Cu2ZnGeS4 (001) grown on TmTl (111) / ML-r2SCAN+rVV10 (remark: this method failed a lab check) / ideal work of separation (W_sep): 2.48 J/m2
PtSe2 (0001) grown on GeS (001) / ML-r2SCAN+rVV10 (remark: this method failed a lab check) / ideal work of separation (W_sep): 0.32 J/m2
CaS (100) grown on YCuS2 (001) / ML-r2SCAN+rVV10 (remark: this method failed a lab check) / ideal work of separation (W_sep): 0.50 J/m2
Cr (100) grown on NdGaO3 (001) / ML-r2SCAN+rVV10 (remark: this method failed a lab check) / ideal work of separation (W_sep): 2.20 J/m2